Calculated results with some random noise added

- wurtzite AlN (P63mc), S at a N site paired with S in place of one N atom: approximate HSE06 (remark: at or just beyond a band edge in HSE06) E_C − ε(-1/-2) -0.43 eV
- HfZrO4 (Pc), Sr substituting for Hf next to W in place of one Hf atom, an ordered alloy: approximate HSE06 binding energy (positive if they attract) (Sr_Hf(-2) + W_Hf(-1) → Sr_Hf–W_Hf(-3)) -0.09 eV
- β-Si3N4, vacancy of N next to interstitial H: approximate HSE06 equilibrium binding energy at the conduction band's bottom -0.11 eV
- TiO2, H atom at an interstitial site [+1], rutile: approximate r2SCAN (remark: The test that the top is a first-order saddle didn't settle) energy barrier for diffusion (excluding formation) (along [0 0 1]) 0.24 eV
- monoclinic ZrO2 (P21/c), single Ca atom replacing Zr directly beside Sr at a site normally held by Zr: approximate HSE06 (remark: the host may rearrange around Ca_Zr–Sr_Zr(0); the host may rearrange around Ca_Zr–Sr_Zr(-2)) location of ε(0/-2) above the valence band edge 1.39 eV
- wurtzite GaN, As on N's site next to Sc on Ga's site: approximate HSE06 neutral binding energy -0.13 eV
- InGaZnO4 (P2/m), nearest-neighbor pair of W at an In site and F at an O site, an ordered alloy: approximate HSE06 +3/+2 ionization level above the VBM 2.23 eV
- HfO2 (Pca21), -6 state of Hf-site Mg with an adjacent Hf vacancy, polar orthorhombic: approximate HSE06 (remark: The guest and the vacancy have formal charges of one sign, so they may repel, and be kept together only by the definition) migration barrier (along [0 0 1]) 2.45 eV
- silicon, B_Si-Mn_i complex: approximate HSE06 equilibrium binding energy at mid-gap 0.74 eV
- 3C-SiC, nearest-neighbour pair of a vacant C site and one O atom in place of a host C atom: approximate HSE06 E(+2/+1) − E_VBM 1.99 eV
- β-Ga2O3, Be_Ga-In_Ga pair: approximate HSE06 binding energy of the pair in charge state +1 0.42 eV
- zinc-blende GaSb, Be_Ga-Ga_Sb complex: approximate HSE06 (remark: Ga_Sb(0) may not be converged) neutral complex dissociation energy 0.4 eV
- GaP, interstitial C atoms carrying total charge 0, zinc-blende: approximate r2SCAN activation energy for migration (in all three dimensions) 0.72 eV
- wurtzite ZnO, N on O's site next to Na on Zn's site: approximate HSE06 (remark: N_O–Na_Zn(+4) may not be converged) distance of the +4/+2 level below the conduction band 2.09 eV
- 2H-WSe2, nearest-neighbour pair of a vacancy left by a missing Se atom and the Se monovacancy: approximate HSE06 binding energy (positive if they attract) (between neutral defects) 0.78 eV
- cubic BN, C on N's site next to a vacancy of B: approximate HSE06 (remark: C_N–v_B can rearrange into a lower defect) transition level above valence band (-1/-2) 2.54 eV
- Ni (Fm-3m), C interstitial, fcc: approximate r2SCAN migration energy (in all three dimensions) 1.64 eV
- MgO (Fm-3m), vacant O site beside an O vacancy: approximate HSE06 CBM-referenced depth of ε(+1/0) 2.35 eV
- α-Al2O3, Zr occupying one Al site and Hf occupying one Al site side by side: approximate HSE06 +2/+1 thermodynamic level (from VBM) 5.39 eV
- diamond-cubic Ge (Fd-3m), complex of a boron atom occupying a germanium site and an antimony atom occupying a germanium site: approximate HSE06 complex binding energy with E_F at mid-gap 0.18 eV
- cubic Sc2O3, N on O's site next to Zr on Sc's site: approximate HSE06 complex binding energy for total charge +1 -0.22 eV
- rock-salt ZrN, Zr-site Ti with an adjacent Zr vacancy: approximate r2SCAN (remark: The lowest form has the vacancy as far from the guest as the definition allows, so they may repel, and be kept together only by the definition) rate-limiting migration barrier (in all three dimensions) 3.45 eV
- In0.5Ga0.5As, with In and Ga in alternate (001) planes (the real alloy is mostly random), C_As-Si_Ga pair: approximate HSE06 (remark: C_As–Si_Ga(0) can rearrange into a lower defect) binding energy (positive if they attract) (C_As(-1) + Si_Ga(+1) → C_As–Si_Ga(0)) 0.65 eV
- zinc-blende InP (F-43m), Se on P's site next to Sn on In's site: approximate HSE06 binding energy (positive if they attract) (Se_P(+1) + Sn_In(+1) → Se_P–Sn_In(+2)) -0.21 eV
- hafnon, HfSiO4, P on the Si sublattice adjacent to a vacant Si site: approximate HSE06 (remark: P_Si–v_Si(+1) can rearrange into a lower defect; P_Si–v_Si can rearrange into a lower defect) ε(+1/0) − E_V 2 eV
- zinc-blende CdTe, Ag on the Cd sublattice and a single Te vacancy on neighbouring sites: approximate HSE06 binding energy associated with Ag_Cd(-1) + v_Te(0) → Ag_Cd–v_Te(-1) 0.14 eV
- SiGe, ordered as zinc blende (the real alloy is random), first-neighbour pair formed by substitutional C on the Si site and a single Si vacancy: approximate HSE06 (remark: C_Si–v_Si(0) can rearrange into a lower defect; C_Si–v_Si can rearrange into a lower defect) transition level above valence band (0/-1) 0.61 eV
- Cu (Fm-3m), Co substituting Cu and migrating via a Cu vacancy, fcc: approximate r2SCAN migration barrier (in all three dimensions) 1 eV
- Al (Fm-3m), Cu on Al moving with a neighbouring V_Al, fcc: approximate r2SCAN migration energy (in all three dimensions) 0.54 eV
- zinc-blende ZnSe, Na_Zn–V_Zn pair [-3]: approximate r2SCAN (remark: The guest and the vacancy have formal charges of one sign, so they may repel, and be kept together only by the definition; In r2SCAN a form with the empty site further from the guest, or the host further rearranged, lies up to 0.2 eV below the lowest compact form; The r2SCAN search in 128 sites also met a path whose top is at only about 1.0 eV) diffusion barrier (in all three dimensions) 1.44 eV
- rutile SnO2, substitutional Sb on the Sn site paired with Ga at a site normally held by Sn at nearest-neighbour distance: approximate HSE06 transition level above valence band (+1/0) 0.53 eV
- α-quartz SiO2, complex of N in place of one O atom and a F atom at an interstitial site: approximate HSE06 (remark: N_O–F_i can rearrange into a lower defect; F_i can rearrange into a lower defect) energy released by the reaction N_O(0) + F_i(-1) → N_O–F_i(-1) 0.49 eV